| Crystal | Symmetry | Functional | Interband ε2 (1.5 eV) |
|---|---|---|---|
| Ag2GeMo10Pd5 | Imm2, No. 44 | ML-r2SCAN | 42.0 |
| PtAgAu | C2/m, No. 12 | ML-r2SCAN | 23.6 |
| Ag2Sn | I4/mmm | ML-r2SCAN | 20.4 |
| Sc3TaAl8Fe6Co10 | R3m, No. 160 | ML-r2SCAN | 28.0 |